Surrogate-model predictions

compound & symmetry & system & theory & result \\
\hline
GaN (gallium nitride) & - & Cd$_\text{Ga}$-Co$_\text{i}$ associate & ML-predicted HSE06 & binding energy of the complex (neutral defects, > 0 is attractive) 3.48 eV \\
sphalerite (zinc sulfide) & - & La$_\text{Zn}$-Ti$_\text{Zn}$ associate & ML-estimated HSE06 & binding energy of the complex (La$_\text{Zn}^{+}$ + Ti$_\text{Zn}^{0}$ -> (La$_\text{Zn}$-Ti$_\text{Zn}$)$^{+}$, > 0 is attractive) 0.23 eV \\
ferroelectric orthorhombic hafnium oxide & - & C$_\text{O}$-P$_\text{Hf}$ associate & ML-predicted HSE06 & binding energy of the complex (C$_\text{O}^{2-}$ + P$_\text{Hf}^{-}$ -> (C$_\text{O}$-P$_\text{Hf}$)$^{3-}$, > 0 is attractive) 0.89 eV \\
AlN (aluminum nitride) & - & Mn$_\text{Al}$-Mn$_\text{Al}$ associate & ML-estimated HSE06 & binding energy of the complex (Mn$_\text{Al}^{0}$ + Mn$_\text{Al}^{+}$ -> (Mn$_\text{Al}$-Mn$_\text{Al}$)$^{+}$, > 0 is attractive) 0.44 eV \\
β-Si3N4 & P63/m & Ge on Si's site next to interstitial K & ML-HSE06 & binding energy of the complex (E$_F$ at the CBM, > 0 is attractive) 0.23 eV \\
Si (silicon) & - & La$_\text{Si}$-Li$_\text{i}$ associate & surrogate HSE06 & binding energy of the complex (La$_\text{Si}^{-}$ + Li$_\text{i}^{+}$ -> (La$_\text{Si}$-Li$_\text{i}$)$^{0}$, > 0 is attractive) 0.8 eV \\
MgO (magnesium oxide) & - & Cd$_\text{Mg}$-Ti$_\text{Mg}$ associate & ML-estimated HSE06 & binding energy of the complex (Cd$_\text{Mg}^{0}$ + Ti$_\text{Mg}^{+}$ -> (Cd$_\text{Mg}$-Ti$_\text{Mg}$)$^{+}$, > 0 is attractive) 0.12 eV \\
alpha-beryllium oxide & - & P$_\text{Be}$-Be$_\text{i}$ associate & ML-predicted HSE06 & binding energy of the complex (neutral defects, > 0 is attractive) 4.12 eV \\
4H-silicon carbide & - & B$_\text{Si}$-Zn$_\text{C}$ associate & ML-HSE06 & binding energy of the complex (B$_\text{Si}^{0}$ + Zn$_\text{C}^{+}$ -> (B$_\text{Si}$-Zn$_\text{C}$)$^{+}$, > 0 is attractive) 2.56 eV \\
monoclinic gallium oxide & - & As$_\text{Ga}$-Fe$_\text{Ga}$ associate & estimated HSE06 & binding energy of the complex (As$_\text{Ga}^{0}$ + Fe$_\text{Ga}^{-}$ -> (As$_\text{Ga}$-Fe$_\text{Ga}$)$^{-}$, > 0 is attractive) 0.08 eV \\
rhombohedral lanthanum aluminate & - & Ge$_\text{La}$-V$_\text{O}$ associate & ML-estimated HSE06 & binding energy of the complex (Ge$_\text{La}^{+}$ + V$_\text{O}^{2+}$ -> (Ge$_\text{La}$-V$_\text{O}$)$^{3+}$, > 0 is attractive) 0.46 eV \\
GaAs (gallium arsenide) & - & Ge$_\text{Ga}$-V$_\text{As}$ associate & surrogate HSE06 & binding energy of the complex (E$_F$ at the CBM, > 0 is attractive) 0.97 eV \\
C & Fd-3m & B on C's site next to interstitial H & surrogate HSE06 & binding energy of the complex (B$_\text{C}^{-}$ + H$_\text{i}^{0}$ -> (B$_\text{C}$-H$_\text{i}$)$^{-}$, > 0 is attractive) -0.21 eV \\
diamond-cubic Ge & Fd-3m & Sn on Ge's site next to Te on Ge's site & estimated HSE06 & binding energy of the complex (E$_F$ at the CBM, > 0 is attractive) 0.06 eV \\
antiferrodistortive strontium titanate & - & Hf$_\text{Sr}$-H$_\text{i}$ associate & ML-estimated HSE06 & binding energy of the complex (neutral defects, > 0 is attractive) 0.23 eV \\
theta-alumina & - & La$_\text{Al}$-La$_\text{Al}$ associate & ML-HSE06 & binding energy of the complex (La$_\text{Al}^{+}$ + La$_\text{Al}^{+}$ -> (La$_\text{Al}$-La$_\text{Al}$)$^{2+}$, > 0 is attractive) 0.09 eV \\